Surrogate-model predictions for materials that may not exist (not simulated directly):

[ML-HSE06, on the structure from HSEsol] TiPoO₄ (Cmc2₁, no. 36): high-frequency dielectric constant (HSE06) = 5.53
[ML-r2SCAN+rVV10] Bi₃PTe₆ (R3m, no. 160): hole effective mass = 0.290 m_e
[an ML model of a dielectric-dependent hybrid + SOC] BaGe₀.₅Ti₀.₅O₃/PbTi₀.₅Zr₀.₅O₃ heterostructure, coherently strained to (001)-oriented LaScO₃ (remark: this method failed a lab check): Ev(BaTi₀.₅Ge₀.₅O₃) - Ev(PbZr₀.₅Ti₀.₅O₃) = -0.82 eV
[ML-r2SCAN with HSE06 band edges] VZn₃/Si(111) Schottky contact, with Be segregation (remark: this method failed a lab check): Schottky barrier Φn = 0.56 eV
[ML-r2SCAN+rVV10] Sr7HfTiBiO2 (P-62m): plasma energy = 1.20 eV
[ML-r2SCAN+rVV10] Pm3̄m Ca₃SnO(100)/I4/mmm CaO₂(001) junction (remark: this method failed a lab check): interface separation energy = 1.72 J/m2
[ML-r2SCAN with hybrid band edges] amorphous Y2Zn2O5 on GaN (remark: a learned potential made the glass; this method failed a lab check): Ec(Y₂Zn₂O₅) - Ec(GaN) = 0.36 eV
[ML-GGA-PBEsol] NiGaSn (R3̄m, no. 166): bulk modulus = 104 GPa
[ML-r2SCAN meta-GGA] NaSc₆N₂(101̄3) (P3̄m1, no. 164): surface energy σ = 1.02 J/m2
[ML-r2SCAN with HSE06 band edges] Pd3Sn on O-terminated diamond(001) (remark: this method failed a lab check): Schottky barrier Φn = 2.77 eV
[ML-r2SCAN meta-GGA] WLa–a-HfSiO₄ interface (remark: a learned potential made the glass): rigid work of separation = 2.28 J/m2
[ML-HSE06 hybrid DFT] a-Si–Al–O–N (30.7 at.% Si, 3.8 at.% Al, 62.2 at.% O and 3.3 at.% N) (remark: a learned potential made the glass): predicted band gap (tail states included) = 5.60 eV
[ML-r2SCAN+rVV10] Rb₂KCsCl₄ (Cmcm, no. 63): hole effective mass = 5.8 m_e
[ML-r2SCAN and r2SCAN+rVV10] Sr2YGaS5 (Cmc21): electronic dielectric constant = 5.16
[ML-r2SCAN with HSE06's shift] a-La–Zr–Si–O–N (16.1 at.% La, 13.8 at.% Zr, 7.5 at.% Si, 54.5 at.% O and 8.1 at.% N) (remark: a learned potential made the glass; this method failed a lab check): predicted Tauc optical gap = 4.14 eV
[ML-r2SCAN on a learned potential's paths] Cu₂HfSe₃ (P2₁/m, no. 11), interstitial Hf diffusion, ion charge: 2, path: the easiest: Em = 1.38 eV